Machine-learning estimates, not calculations

Calculations on orthorhombic YGe3 (010) with a hexagonal WN (10-10) overlayer with estimated r²SCAN+rVV10 yield a work of separation of 2.61 J/m².